Estimated by a model fitted to DFT

Calculations on tetragonal NbPd$_3$ (112) on an orthorhombic CaTiO$_3$ (001) substrate with ML-r2SCAN+rVV10 (remark: this method failed a lab check: work of separation) yield a work of separation of 1.85 J/m².
With ML-r2SCAN+rVV10, we obtain for P4/nmm BiOF(001) on Pnnm OsP2(101) a work of separation of 0.63 J/m².
With ML-r2SCAN+rVV10, we obtain for tetragonal NbGa$_3$ (001) on a rhombohedral RbNdSe$_2$ (10$\bar{1}$4) substrate (remark: this method failed a lab check: work of separation) a work of separation of 0.85 J/m².
Calculations on hexagonal BaAg$_5$ (10$\bar{1}$0) on a tetragonal ZrSiO$_4$ (110) substrate with ML-r2SCAN+rVV10 (remark: this method failed a lab check: work of separation) yield a work of separation of 0.86 J/m².
With ML-r2SCAN+rVV10, we obtain for cubic LaRh$_2$ (111) on a hexagonal Ti$_3$SiC$_2$ (0001) substrate a work of separation of 3.95 J/m².
Calculations on Al3Sc(111) on Hf-ended HfB2(0001) (aluminium diboride structure) with ML-r2SCAN+rVV10 (remark: this method has passed no lab check, and failed one on pairs that react) yield a work of separation of 3.65 J/m².
Calculations on P63/mmc VP(10-10) on Fm-3m Au(100) with ML-r2SCAN+rVV10 yield a work of separation of 2.2 J/m².
With ML-r2SCAN+rVV10, we obtain for I-4 Ni3P(100) on I4/mcm Hf2Ge(101) a work of separation of 3.79 J/m².